ML estimates for materials that may not exist (not simulated directly)

ML-r²SCAN run on K3AsTeSeP2 [Pnma], (110) surface finished: ionization potential (IP) = 4.0 eV
ML-r²SCAN+rVV10 run on Li4CuAgAs2 [C2/m], neutral Ag vacancy, Ag-rich finished: formation enthalpy = 0.6 eV
ML-RPBE run on NbTi3N4(10-10) [P63/mmc] finished: RPBE adsorption energy of H = -0.6 eV
ML-r²SCAN+rVV10 run on CrS3 (chromium(VI) sulfide) [P21/c] finished: CBM effective mass = 1.3 mₑ